Estimated by a model fitted to DFT

According to surrogate r2SCAN+rVV10, the CrB-type YSi(111)/AgMg(110) interface (remark: this method has passed no lab check, and failed one on pairs that react) has a work of separation of 1.63 J m⁻².
At the surrogate r2SCAN+rVV10 level, the ZrSi(010)/Ti₃B₄(001) interface shows a work of separation of 2.96 J m⁻².
According to surrogate r2SCAN+rVV10, the Nb₃Sn(110)/Pd(110) interface has a work of separation of 5.33 J m⁻².
At the surrogate r2SCAN+rVV10 level, the MoP(101̄1)/Mo₂N(100) interface shows a work of separation of 3.64 J m⁻².
At the surrogate r2SCAN+rVV10 level, P4/mbm Mo3B2(110) on P-3m1 SrMg2Bi2(0001) (remark: this method failed a lab check: work of separation) shows a work of separation of 1.93 J m⁻².
According to surrogate r2SCAN+rVV10, the BaHCl(001)/YNiSb(110) interface has a work of separation of 0.56 J m⁻².
According to surrogate r2SCAN+rVV10, the LaMg₂(100)/Rh₂P(100) interface has a work of separation of 3.91 J m⁻².
At the surrogate r2SCAN+rVV10 level, the TaAs(001)/InP(110) interface (remark: this method failed a lab check: work of separation) shows a work of separation of 2.27 J m⁻².
According to surrogate r2SCAN+rVV10, Im-3m Mo(100) on Fm-3m Cu(110) has a work of separation of 3.93 J m⁻².
According to surrogate r2SCAN+rVV10, the LaRh₂(111)/HfMo₂(111) interface has a work of separation of 4.86 J m⁻².
According to surrogate r2SCAN+rVV10, the HfSiO₄(110)/ThSe₂(100) interface has a work of separation of 0.75 J m⁻².
At the surrogate r2SCAN+rVV10 level, Pa-3 RuTe2(100) on Fm-3m PbS(100) shows a work of separation of 0.48 J m⁻².
At the surrogate r2SCAN+rVV10 level, the Nd₂O₂Te(103)/Sr₂Ta₂O₇(010) interface shows a work of separation of 0.88 J m⁻².
At the surrogate r2SCAN+rVV10 level, Pm-3m ZrRh3(100) on P63/mmc La(0001) shows a work of separation of 4.08 J m⁻².
At the surrogate r2SCAN+rVV10 level, the HfSe₃(001)/BaO(100) interface shows a work of separation of 0.43 J m⁻².
At the surrogate r2SCAN+rVV10 level, Fm-3m Ni(100) on Pnnm CrB4(101) shows a work of separation of 4.52 J m⁻².